Estimated by a model fitted to DFT

estimated HSE06 run on o-hafnium oxide (Pca21), nearest-neighbor As_O–La_Hf pair finished: E_bind for Fermi level at the host's own trapped hole's level (energy released on pairing) = 0.98 eV